Estimated by a model fitted to DFT

Task: estimate the surrogate r2SCAN result for mobile interstitial N in charge state -2 in SiC (4H).
Answer: rate-limiting migration barrier 2.2 eV

Q: What does ML-HSE06 give for Pd(i) [+1] in monoclinic ZrO2?
A: The kinetic barrier to long-range diffusion is 2.8 eV.

Q: What does ML-estimated r2SCAN give for Ta_i in the +5 charge state in rhombohedral LaAlO3?
A: The diffusion barrier is 3.41 eV.